Rough figures, taken from calculations and perturbed at random.

The approximate r2SCAN+rVV10 value of the work of separation for hexagonal BN (0001) grown on FeF2 (110) is 0.50 J/m².
Approximate HSE06+SOC puts the segregation energy from the bulk for As for Si in plane 3 (site 4, with 4 Si as neighbours) at a contact of amorphous Ti0.50Si0.50 on Si, sample 26 at -0.3 eV.
Turning to Sn_Al or Sn_Ga at the Al0.5Ga0.5As/GaAs(001) interface (1.56×10¹⁴ per cm²), the approximate hybrid DFT (HSE06) segregation energy (from the interior of GaAs) amounts to -0.1 eV.
For a system consisting of Sr_{Hf}–Al_{Hf} in o-HfO2 (Pca21) (remark: the host may rearrange around Al_Hf–Sr_Hf(-1)), the approximate DFT (r2SCAN) metastable transition level above valence band (-1/-2) is about 0.98 eV.
For the shift of the electron barrier of Sb in place of Ge in the film of an a-Ti0.50(Si,Ge)0.50-on-Si0.5Ge0.5 contact (site 9 of wide sample 6, coordination 4 Ti + 1 Ge + 1 Si), approximate r2SCAN (VASP, relaxed, spin orbit: False) yields about -0.09 eV.
Approximate DFT (r2SCAN) partition energy (inside AlN less inside GaN) for Mg_Al or Mg_Ga at the AlN/GaN(0001) interface (2.85×10¹⁴ per cm²): about 0.18 eV.
Approximate PBE0 | N on O's site next to interstitial F in monoclinic ZrO2 (P21/c) (remark: N_O–F_i can rearrange into a lower defect; F_i can rearrange into a lower defect) | binding energy (positive if they attract) (N_O(-1) + F_i(-1) → N_O–F_i(-2)) | about 0.0 eV
With exchange and correlation described by approximate HSE06+SOC, the hole barrier from the first layer into the second for the interface of In0.125Al0.875As0.3125P0.6875 with AlAsP (P content 6.25%) grown on GaAs(001) is about -0.3 eV.
With the approximate DFT (r2SCAN) functional, the lowest energy found relative to the nearest pair (charge +3, 4.27 Å apart) for V_{O}–Nb_{Ti} in anatase TiO2 works out to about -0.23 eV.
Entry for Hf on Al's site next to N on O's site in rhombohedral LaAlO3 (R-3c): approximate DFT (r2SCAN) lowest energy found relative to the nearest pair (charge 0, 4.34 Å apart) = 0.35 eV.
Applied to V_{Si}–Al_{Si} in Si, approximate hybrid DFT (HSE06) gives the binding energy (positive if they attract) (between neutral defects) as about 1.9 eV.
The approximate hybrid DFT (HSE06) result for the binding energy (positive if they attract) (Fermi level at the valence band's top) of F on S's site next to Nb on Mo's site in 2H-MoS2 (P63/mmc) is about 0.8 eV.
In this work, the segregation energy per defect for a Σ3(112) grain boundary in W with F in hole 1 and Si in hole 3 and S for its tight atom, in a 3-fold cell at the approximate r2SCAN (Ansatz, on a learned potential's structure, mesh ang: 32) level is about -0.37 eV.
For the CaAl2–Si (100) interface (remark: this method failed its lab check), approximate r2SCAN with HSE06 band edges gives the hole barrier as about 0.5 eV.
Estimated binding energy (positive if they attract) (between neutral defects) for Te_{As}–Si_{In} in CuAu-I ordered In0.5Ga0.5As (P-4m2, an ordered alloy) (approximate hybrid DFT (HSE06)): -0.72 eV.
Approximate r2SCAN (VASP, unrelaxed) | substitutional S on Si site 1 (2 Ti and 3 Si neighbours) in plane 1 of the a-Ti0.50Si0.50/Si contact (wide sample 1) | segregation energy from the bulk | -2.58 eV
